Predictions of a model fitted to DFT for known or invented materials (not first-principles results):

MgAg₃ [I4/mmm, no. 139] was studied in ML-r2SCAN, where its ρ(300 K) equals 3.00 μΩ cm.

Within ML-r2SCAN, Sr2CaNi6 [I4/mmm] is found to have a ρ(300 K) of 24.6 μΩ cm.

Within ML-r2SCAN, HfMoAl [Cmcm, no. 63] is found to have a ρ(300 K) of 35.0 μΩ cm.

Within ML-r2SCAN, Nb40Ge21C3N4 [P4/mmm] is found to have a ρ(300 K) of 80 μΩ cm.

Ti₁₀In₂₁Re₃Ge₃₆O₄ [F4̄3m, no. 216] was studied in ML-r2SCAN, where its ρ(300 K) equals 166 μΩ cm.

BaRhP [P4/nmm, no. 129] was studied in ML-r2SCAN, where its ρ(300 K) equals 40.8 μΩ cm.

Within ML-r2SCAN, Ce₂CN [R3̄m, no. 166] is found to have a ρ(300 K) of 62 μΩ cm.

Within ML-r2SCAN, Y₈TiAl₂SeS₇ [I4/mmm, no. 139] is found to have a ρ(300 K) of 47 μΩ cm.

Within ML-PBEsol, Ru₂GaSn [Fm3̄m, no. 225] is found to have a ρ(300 K) of 5.2 μΩ cm.

Within ML-r2SCAN, KV [P1̄, no. 2] is found to have a ρ(300 K) of 44.3 μΩ cm.

Within ML-PBEsol, Ni₉Co₇ [Pm3̄m, no. 221] is found to have a ρ(300 K) of 2.18 μΩ cm.

HfNi₇ [P4/mmm, no. 123] was studied in ML-r2SCAN, where its ρ(300 K) equals 16.9 μΩ cm.

Within ML-PBEsol+SOC, Ge16IrPt3 [Imm2] is found to have a ρ(300 K) of 78 μΩ cm.

Within ML-r2SCAN, Sc6CBi2 [Fm-3m] is found to have a ρ(300 K) of 83 μΩ cm.

TiNbC₂ [R3̄m, no. 166] was studied in ML-r2SCAN, where its ρ(300 K) equals 18.6 μΩ cm.

PdRu [P2₁3, no. 198] was studied in ML-r2SCAN, where its ρ(300 K) equals 27.3 μΩ cm.